Approximate values from a learned model for real and hypothetical materials:

tetragonal Ga4Ni5Ba2 (space group P4/mmm) | ML-r²SCAN | product of resistivity and mean free path 17.9 ×10⁻¹⁶ Ω m²
orthorhombic Co5Zn4La4Ca2C6 (space group Ibam) | ML-r²SCAN | single-crystal elastic constant C33 162 GPa
rhombohedral NaTlB2H8 (space group R-3m) | ML-r²SCAN | energy separation ΔE to the next valence band 1.026 eV
orthorhombic Ca2Sb3AsO12 (space group P212121) | ML-r²SCAN | predicted slope of Eg versus the natural logarithm of volume -7.39 eV
triclinic Ta2UOS6N6 (space group P-1) | ML-r2SCAN+rVV10 | single-crystal elastic constant C66 20.2 GPa
Fm-3m KI(100) on P41212 TeO2(101) | ML-r2SCAN+rVV10 | shortest film–substrate distance 2.70 Å
SrMoON2 (space group P1) | ML-r²SCAN | E_CB2 − E_CB1 0.55 eV
monoclinic Zn22Ta2LaSr (space group C2) | ML-r²SCAN | Im ε_inter at ħω = 5 eV 6.71
Cs3CaYb2Ru2SO14 (space group P-1) | ML-HSE | predicted direct gap Eg^dir 1.89 eV
Sc3Ir7Al2 (space group R-3m) | ML-r²SCAN | Pugh's ductility index (B/G) 2.45
orthorhombic Co2TiC4 (space group Immm) | ML-r²SCAN | transverse sound velocity 4.92 km/s
orthorhombic ZrBa2O4 (space group Imma) | ML-r2SCAN shifted to the HSE06 gap | double refraction at long wavelengths 0.042
orthorhombic strontium dialuminate (space group Pmn21) | ML-r²SCAN | max. piezo charge constant d (shear mode) 18.3 pC/N
SrLaFeO4 (space group I4mm), (100) surface | ML-r2SCAN+U | position of filled surface states above the valence band edge 0.182 eV
cubic IrAlBa2O6 (space group Fm-3m) | ML-r²SCAN | spin polarization ratio at the Fermi level -100 %
rhombohedral CaRb4Cl6 (space group R-3c), V_Cl× | ML-r2SCAN+rVV10 | net magnetic moment of the vacancy supercell relative to the pristine supercell 1.003 μB